Surrogate-model predictions for known or invented materials (not simulated directly)

When Ta₂NiC in P6₃/mmc is calculated with ML-r²SCAN, the imaginary part of the interband dielectric function at 0.5 eV is 54. When Ca₆Fe₂Ge₂Ir₄Pt in C2/m is calculated with ML-r²SCAN, the imaginary part of the interband dielectric function at 0.5 eV is 35. When Sr2AgGe3 in Fmmm is calculated with ML-r²SCAN, the imaginary part of the interband dielectric function at 0.5 eV is 20. When Co₃Rh₂Pd₄ in R3̄m is calculated with ML-r²SCAN, the imaginary part of the interband dielectric function at 0.5 eV is 105. We ran ML-r²SCAN on Ti₃Ir₃Al₂ in R3̄m and found that its imaginary part of the interband dielectric function at 0.5 eV is 22. When La₃Co₄Ag₄ in Immm is calculated with ML-r²SCAN, the imaginary part of the interband dielectric function at 0.5 eV is 58. We ran ML-r²SCAN on Y₂RuZn in Fm3̄m and found that its imaginary part of the interband dielectric function at 0.5 eV is 54. We ran ML-r²SCAN on ZrSnGa₂ in P4/mmm and found that its imaginary part of the interband dielectric function at 0.5 eV is 78. We ran ML-r²SCAN on Al₁₅Re₂Ir in P4/mmm and found that its imaginary part of the interband dielectric function at 0.5 eV is 41. We ran ML-r²SCAN on Y2Rh5VB2 in P4/mbm and found that its imaginary part of the interband dielectric function at 0.5 eV is 49. When Dy₃Rh₉Si₂Sb₃ in P6̄2m is calculated with ML-r²SCAN, the imaginary part of the interband dielectric function at 0.5 eV is 46. We ran ML-r²SCAN on Hf2NiZr5 in Pbam and found that its imaginary part of the interband dielectric function at 0.5 eV is 103. When InSiPdPt₄ in Imm2 is calculated with ML-r²SCAN, the imaginary part of the interband dielectric function at 0.5 eV is 52. When Hf3Mg2Cu in P4/mmm is calculated with ML-r²SCAN, the imaginary part of the interband dielectric function at 0.5 eV is 53. When Hf2SbAs in P63/mmc is calculated with ML-r²SCAN, the imaginary part of the interband dielectric function at 0.5 eV is 55. We ran ML-r²SCAN on Zr₈Ti₅O₄ in Pnma and found that its imaginary part of the interband dielectric function at 0.5 eV is 63.